At the ML-r²SCAN level, YTiNi4Ga2 (space group P-6m2) shows a Drude plasma energy ħΩ_p of 4.18 eV.